Estimates, from a fitted model

# ML-estimated direct band gap [electronvolts]; ML-estimated melting point T_m [K]; ML-estimated bandgap [electronvolts]
SrDyAgS3: 2.86 1574 2.62
Si$_{0.96}$Cu$_{0.04}$: 1.14 1206 0.84
RuGe$_2$: 0.62 1514 0.36
EuLiZrO$_4$: 2.69 1959 3.81
Sr3Al2Te6: 1.74 1233 1.83
Ag$_2$MgSiS$_4$: 3.50 1221 3.27
indium monoxide (P$\bar{6}$m2, #187): 2.21 1566 1.80
Bi$_3$MnZrS$_3$F$_9$: 3.21 1012 2.30